1. B4 Zr1 (Pnnm): ML-r²SCAN largest phonon band gap 94 cm-1